It is known that Ga(CuO)3 has an ML-estimated band gap of 1.5 eV.
It is known that Hf7Rb2Cl18 has an ML-estimated band gap of 0.52 eV.
It is known that Y0.2Sc1.8Te3 has an ML-estimated band gap of 0.36 eV.
It is known that Fe2AgS2.7O0.3 has an ML-estimated band gap of 0.8 eV.
It is known that Y0.1Sc0.9CuCa0.05O2 has an ML-estimated band gap of 3.8 eV.
It is known that HgSc2Cl4 has an ML-estimated band gap of 1.1 eV.
It is known that Y3Cr(ClO2)3 has an ML-estimated band gap of 2.4 eV.
It is known that TmHo2S5 (Pnma, No. 62) has an ML-estimated band gap of 2.1 eV.
It is known that CdKBr3 has an ML-estimated band gap of 3.3 eV.
It is known that NaGeAgIn2O6 has an ML-estimated band gap of 2.8 eV.
It is known that Mn3K2Se4 has an ML-estimated band gap of 2.3 eV.